Surrogate-model predictions

Compound & Theory & Ideal work of separation [J/m²] \\
\hline
CoSi2(110)/MoSi2(001) interface & ML-estimated r²SCAN+rVV10 & 2.96 \\
ScSb(100)/Yb3Si5(10-11) interface & ML-estimated r²SCAN+rVV10 & 1.04 \\